Machine-learning estimates, not calculations

Nb5Se4(100)/Mo3Te4(01-12) interface
functional: ML-estimated r²SCAN+rVV10
work of separation: 1.09 J/m²

δ-NbN(100)/cubic HfO2(111) interface
functional: ML-estimated r²SCAN+rVV10
remark: this method failed a lab check: work of separation
work of separation: 1.53 J/m²

CuAl2(101)/AgCu2PS4(010) interface
functional: ML-estimated r²SCAN+rVV10
remark: this method failed a lab check: work of separation
work of separation: 1.03 J/m²

Nb(110)/BaNbO3(100) interface
functional: ML-estimated r²SCAN+rVV10
work of separation: 2.78 J/m²